Output of a DFT surrogate for known or invented materials (not simulated directly).

ML-r2SCAN+rVV10 run on melt-quenched amorphous Si0.43Ge0.24Al0.19Bi0.14O1.835 (remark: a learned potential made the glass) finished: density = 3.61 g/cm³
ML-r2SCAN+rVV10 with HSE06 band edges run on film of tetragonal AgAlSe2(101) on cubic SrTiO3(100) finished: valence offset (film less substrate) = 2.20 eV
ML-DFT (r2SCAN) run on a-SiO2/a-HfO2 interface with Be–Th oxide interlayer (cation ratio 50:50) (remark: a learned potential made the glass; this method failed a lab check; the HfO2 is largely crystalline) finished: threshold shift = -0.206 V
ML-r2SCAN+rVV10 with HSE06 band edges run on film of cubic Si(111) on tetragonal BaAu2O4(112) finished: valence offset (film less substrate) = 1.41 eV
ML-DFT (r2SCAN) run on CuInS4 (P2/m) finished: plasma frequency = 1.93 eV
ML-DFT (r2SCAN) run on orthorhombic Ni2CdZnY2S5O2 (Imm2, No. 44) finished: mean lattice thermal conductivity with one isotope of each element at 300 K by the Boltzmann equation in r2SCAN = 2.99 W/(m K)
ML-r2SCAN on a learned potential's paths run on monoclinic MoSc2O6 (P2_1/c, No. 14), vacancy-mediated Sc self-diffusion, ion charge: 3, path: the easiest finished: migration barrier = 1.83 eV
ML-r2SCAN+U run on monoclinic ScAg2FeO6 (C2/c, No. 15) finished: shear modulus = 55 GPa
ML-DFT (r2SCAN) run on tetragonal Pd2HoP2 (I4/mmm, No. 139), neutral P-site vacancy, P-rich finished: defect formation energy = 1.53 eV
ML-r2SCAN with HSE06 band edges run on orthorhombic MgCa4Si2N6 (Fddd, No. 70), Cu dopant on a Mg site, in the growth that favours it most (remark: further charges may be stable) finished: formation energy with Fermi level in mid gap = 1.38 eV
ML-DFT (r2SCAN) run on melt-quenched amorphous Si0.55Mg0.45O1.55 (remark: a learned potential made the glass) finished: formation energy = -2.93 eV/atom
ML-r2SCAN+U+rVV10 run on monoclinic Bi3Tl12AsBr24 (P2_1/c, No. 14) finished: mean electron mass = 1.02 m_e